Li2H2Te (space group C2/c, No. 15) / ML-DFT-r2SCAN / conduction-band effective mass 0.5 m0
SrZnB2O5 (space group P-1, No. 2) / ML-DFT-r2SCAN / conduction-band effective mass 0.5 m0
Rb-Na-Sr-Bi compound RbNaSr2Bi2 (space group P4mm, No. 99) / ML-r2SCAN+rVV10 / conduction-band effective mass 0.15 m0
Sr2SnS4 (space group P21/c) / ML-r2SCAN+rVV10 / conduction-band effective mass 0.4 m0
CdMnI4 (cadmium manganese iodide) (space group C2/m, No. 12) / ML-r2SCAN+rVV10 / conduction-band effective mass 0.6 m0
P4N3F11 (space group R3, No. 146) / ML-r2SCAN+rVV10 / conduction-band effective mass 0.9 m0
Cs3Mn2AlPbF12 (space group P-3m1) / ML-DFT-r2SCAN / conduction-band effective mass 1.3 m0
Li-Ba-Ca-Bi compound Li2BaCaBi2 (space group P-3m1, No. 164) / ML-r2SCAN+rVV10 / conduction-band effective mass 0.4 m0
ordered CdTe0.2Se0.8 (space group R3m, No. 160) / ML-r2SCAN+rVV10 / conduction-band effective mass 0.10 m0
Ca2SnPF3 (space group P-3m1, No. 164) / ML-DFT-r2SCAN / conduction-band effective mass 0.4 m0
Hg2SbCl (space group R32, No. 155) / ML-r2SCAN+rVV10 / conduction-band effective mass 0.3 m0
CeMnSbO (space group P4/nmm, No. 129) / ML-DFT-r2SCAN / conduction-band effective mass 4 m0
C7H2AgI3O2 (space group P2_1/c, No. 14) / ML-DFT-r2SCAN / conduction-band effective mass 3 m0
RbLa2NbO6 (rubidium lanthanum niobium oxide) (space group C2/m, No. 12) / ML-DFT-r2SCAN / conduction-band effective mass 2.7 m0
GdBe3As3 (gadolinium beryllium arsenide) (space group R-3, No. 148) / ML-DFT-r2SCAN / conduction-band effective mass 0.5 m0
TlLa2CuS4 (thallium lanthanum copper sulfide) (space group Cmcm, No. 63) / ML-r2SCAN+rVV10 / conduction-band effective mass 0.9 m0
Na12Mg3RuF22 (sodium magnesium ruthenium fluoride) (space group R-3m, No. 166) / ML-DFT-r2SCAN / conduction-band effective mass 25 m0
Ba3Sr6CaMn2H6S9 (space group P21) / ML-DFT-r2SCAN / conduction-band effective mass 1.7 m0
Ge7H7CaNO6 (space group C2/c, No. 15) / ML-r2SCAN+rVV10 / conduction-band effective mass 1.2 m0
Mn2VPb3Cl12 (manganese vanadium lead chloride) (space group C222, No. 21) / ML-r2SCAN+rVV10 / conduction-band effective mass 2.7 m0
H14C14SeSBr2 (space group Pna2_1, No. 33) / ML-r2SCAN+rVV10 / conduction-band effective mass 5 m0
Mg8Hg3PtS12 (space group P1) / ML-DFT-r2SCAN / conduction-band effective mass 1.0 m0
Ra3Sb2P2W3O23 (space group Pnma, No. 62) / ML-DFT-r2SCAN / conduction-band effective mass 6 m0
C26H19N3O6 (space group C2, No. 5) / ML-DFT-r2SCAN / conduction-band effective mass 10 m0
TlBeInF4 (space group C2) / ML-DFT-r2SCAN / conduction-band effective mass 0.6 m0
Mn3TiSb2(PO4)6 (space group R3, No. 146) / ML-r2SCAN+U / conduction-band effective mass 21 m0
CoRh2GeO6 (space group R3, No. 146) / ML-r2SCAN+U / conduction-band effective mass 1.9 m0
RbCa3FeTa3O13 (space group P2_1, No. 4) / ML-DFT-r2SCAN / conduction-band effective mass 2.2 m0
MgTiSe3 (magnesium titanium selenide) (space group C2/c, No. 15) / ML-r2SCAN+rVV10 / conduction-band effective mass 1.1 m0
TiCu2GeO6 (space group C2/m, No. 12) / ML-r2SCAN+U / conduction-band effective mass 5 m0
Sr3ZrTi2Si9O27 (space group P-1, No. 2) / ML-DFT-r2SCAN / conduction-band effective mass 28 m0
RbMnTaO4 (rubidium manganese tantalum oxide) (space group P2_1, No. 4) / ML-r2SCAN+U / conduction-band effective mass 0.6 m0